Surrogate-model predictions

At the surrogate r2SCAN+rVV10 level, a film of Na(110) on VN(001) (remark: this method has passed no lab check, and failed one on pairs that react) shows a work of separation W_sep of 0.91 J/m2.
At the surrogate r2SCAN+rVV10 level, tetragonal K2MgH4(001)/hexagonal Al5C3N(0001) shows a work of separation W_sep of 0.35 J/m2.
At the surrogate r2SCAN+rVV10 level, Fm-3m ZrN(100) on Pm-3m Cu3Au(100) shows a work of separation W_sep of 2.41 J/m2.
At the surrogate r2SCAN+rVV10 level, I4/mcm Co2B(211) on P63/mmc Tl(10-10) shows a work of separation W_sep of 1.83 J/m2.
At the surrogate r2SCAN+rVV10 level, cubic TiIr3(110)/C15 MgCu2(100) shows a work of separation W_sep of 3.92 J/m2.
According to surrogate r2SCAN+rVV10, rock-salt HgPo(110)/fcc Au(111) has a work of separation W_sep of 1.45 J/m2.
At the surrogate r2SCAN+rVV10 level, P4/mmm MnIr(101) on P63/mmc Ho(10-10) shows a work of separation W_sep of 3.44 J/m2.
At the surrogate r2SCAN+rVV10 level, hexagonal Ti2GaC(0001)/hexagonal Tb(10-10) shows a work of separation W_sep of 2.88 J/m2.
At the surrogate r2SCAN+rVV10 level, cubic TiN(100)/B2 TbMg(110) shows a work of separation W_sep of 1.89 J/m2.
According to surrogate r2SCAN+rVV10, P213 PdGa(100) on I4/mcm W5Si3(100) has a work of separation W_sep of 2.79 J/m2.
At the surrogate r2SCAN+rVV10 level, bcc Mo(100)/cubic Ba2MgWO6(110) (remark: this method failed a lab check: work of separation) shows a work of separation W_sep of 1.79 J/m2.
According to surrogate r2SCAN+rVV10, Pu2C3-type Y2C3(100)/cubic Si(100) (remark: this method failed a lab check: work of separation) has a work of separation W_sep of 2.45 J/m2.
According to surrogate r2SCAN+rVV10, trigonal SnSe2(0001)/orthorhombic Si2N2O(010) has a work of separation W_sep of 0.37 J/m2.
At the surrogate r2SCAN+rVV10 level, Im-3m Li(100) on Fm-3m Ar(100) (remark: this method failed a lab check: work of separation) shows a work of separation W_sep of 0.09 J/m2.
According to surrogate r2SCAN+rVV10, skutterudite CoSb3(110)/rhombohedral RbSmS2(10-14) has a work of separation W_sep of 0.83 J/m2.
At the surrogate r2SCAN+rVV10 level, cubic GaAs(111)B/rhombohedral KYS2(0001) shows a work of separation W_sep of 0.68 J/m2.
At the surrogate r2SCAN+rVV10 level, Fddd TiSi2(001) on Cmc21 Si2N2O(110) (remark: this method failed a lab check: work of separation) shows a work of separation W_sep of 2.06 J/m2.
At the surrogate r2SCAN+rVV10 level, Fd-3m LaMg2(100) on F-43m TiPtGe(100) (remark: this method failed a lab check: work of separation) shows a work of separation W_sep of 2.78 J/m2.
At the surrogate r2SCAN+rVV10 level, orthorhombic YCuS2(100)/tetragonal InGaP2(001) [zincblende (100)] shows a work of separation W_sep of 0.68 J/m2.
According to surrogate r2SCAN+rVV10, cubic Nb3Pt(111)/hexagonal MoTe2(0001) (remark: this method failed a lab check: work of separation) has a work of separation W_sep of 1.55 J/m2.
At the surrogate r2SCAN+rVV10 level, cubic YB6(110)/loellingite FeAs2(101) (remark: this method failed a lab check: work of separation) shows a work of separation W_sep of 2.17 J/m2.
At the surrogate r2SCAN+rVV10 level, I-4 Ni3P(110) on R-3m PtCoO2(0001) shows a work of separation W_sep of 4.4 J/m2.
According to surrogate r2SCAN+rVV10, tetragonal W5Si3(100)/cubic Ag2O(100) (remark: this method failed a lab check: work of separation) has a work of separation W_sep of 3.49 J/m2.
At the surrogate r2SCAN+rVV10 level, β-Mo2N(001)/tetragonal AgLaOS(102) (remark: this method failed a lab check: work of separation) shows a work of separation W_sep of 1.65 J/m2.
According to surrogate r2SCAN+rVV10, tetragonal TaO2(100)/ilmenite-type CaSnO3(0001) (remark: this method failed a lab check: work of separation) has a work of separation W_sep of 0.8 J/m2.
According to surrogate r2SCAN+rVV10, trigonal TiTe2(0001)/CsCl-type TbZn(100) has a work of separation W_sep of 1.9 J/m2.
At the surrogate r2SCAN+rVV10 level, a film of Pb(001) on MoN-ended MoN(11−20) (remark: this method has passed no lab check, and failed one on pairs that react) shows a work of separation W_sep of 1.42 J/m2.
According to surrogate r2SCAN+rVV10, a film of CuAu(101) on Mo-ended Mo3Si(001) (remark: this method has passed no lab check, and failed one on pairs that react) has a work of separation W_sep of 3.17 J/m2.
According to surrogate r2SCAN+rVV10, orthorhombic BaMgF4(010)/tetragonal InGaP2(112) [zincblende (110)] has a work of separation W_sep of 0.62 J/m2.
According to surrogate r2SCAN+rVV10, rhombohedral KErTe2(10-11)/spinel ZnCr2O4(110) has a work of separation W_sep of 1.04 J/m2.
At the surrogate r2SCAN+rVV10 level, tetragonal Nb3Si2(110)/tetragonal Y2BiO2(101) shows a work of separation W_sep of 2.07 J/m2.
At the surrogate r2SCAN+rVV10 level, Pnma Ni2Si(100) on Fm-3m HfO2(110) (remark: this method failed a lab check: work of separation) shows a work of separation W_sep of 1.76 J/m2.